Estimates, from a fitted model

Table. ML-estimated band-gap energy [eV].
GdAg3S3: 1.8
As0.74Sb0.26In: 0.20
Zn0.98Cd0.02CeS3: 2.0
Pr1.5Er0.5CuGe4O12 (P-1, triclinic): 3.3
Nd0.9La1.1Zr2O7: 4.9
Zr1.86Cu0.85Ag0.15S4: 1.2
Y6CoMoO12: 2.1
Zn2PCl: 2.7